Surrogate-model predictions

## 2H-MoS2 (space group P63/mmc), nearest-neighbour pair of N on the S sublattice and Si substituting for Mo
surrogate HSE06 results
charge-neutral pair binding energy: 0.24 eV